WB on Si(001) / ML-DFT (r2SCAN) / interface energy per unit area 1.84 J m⁻²
film of NiSi on ZnSe (001) / ML-DFT (r2SCAN) / interface energy per unit area 1.57 J m⁻²